Estimates, from a fitted model

For each compound: ML-estimated formation energy [eV per atom]; ML-estimated volume per atom [Å³]
U₂Gd is -0.02 25
Ag₃Th (P6₃/mmc, no. 194) is -0.15 21
Pu₃CeTe₂Se₆ is -1.6 25
ThRbSb₂ is -0.8 36
Y₂.₉₉Th₀.₀₁Fe₅O₁₂ is -2.6 11.8
Zn₃UO₆ (Pnma, no. 62) is -2.4 12.3
NpFeO4 is -2.6 12.4
RuThO₄ is -2.7 12.6
Mg₃Th is -0.06 25
Cu₅Th (P6/mmm, no. 191) is -0.15 15.4
UGa4 is -0.35 19.2
ThMg is -0.06 29
USc₂O₆ is -3.7 12.4
UAs₃ is -0.68 20
K2Ti0.99Pu0.01Cl6 is -2.0 26
Br₅Np is -1.3 33
Hf₂O₆U (C2/m, no. 12) is -3.8 12.9
NpNa₂Br₆ is -1.7 33
Be₂U₃Se₃O₁₇ is -2.4 14.4
Cr₃U₂Rb₂S₁₀ is -1.4 23
U2IrH4O10 is -2.1 12.3
Sb₄U is -0.37 27
Th2Ni7 is -0.39 14.9
U2H4GeO10 is -2.2 12.8
PuCaO3 is -3.5 14.3
PuRb₂CsF₆ is -3.4 22
Ce₀.₉₅Th₀.₀₅B₅.₈₇ is -0.56 10.2
Pu₂B₃ is -0.51 12.8
ZrNp is -0.09 23
Th2Sn is -0.56 31